Approximate values from a learned model for known or invented materials:

ML-r2SCAN with spin–orbit coupling predicts that Ba3Cu2Sc2O5S2 (I4/mmm) has a spin splitting of the conduction band of 0.0 meV. ML-r2SCAN with spin–orbit coupling gives Pb2Fe(CN)6 (P-3, No. 147) a spin splitting of the conduction band of 0.0 meV. ML-r2SCAN with spin–orbit coupling gives TlNa2SbBr6 (R3, No. 146) a spin splitting of the conduction band of 84.8 meV. ML-r2SCAN with spin–orbit coupling gives Bi3HfTaO9 (P21/c, No. 14) a spin splitting of the conduction band of 0.0 meV.